Within ML-r²SCAN, HfIn2CaO6 [P-1] is found to have an electron effective mass of 0.40 m_e.